Compound, Space group, Theory, low-frequency dielectric constant
tantalum oxyphosphate, #36, ML-r2SCAN, 15.0
Be2Ge5N8, #62, ML-r2SCAN, 9.4
In5AsSe9, #185, ML-r²SCAN and r²SCAN+rVV10, 20.4
zinc fluoride, #136, ML-r2SCAN, 7.6
Sn2(BF4)F3, #62, ML-r²SCAN and r²SCAN+rVV10, 11.7
MnFe(BS3)2, #2, ML-r²SCAN+U and HSE06, 16.1
CaNa2GeS4, I222, ML-r2SCAN, 13.3
SrMg2F6, #139, ML-r2SCAN, 7.0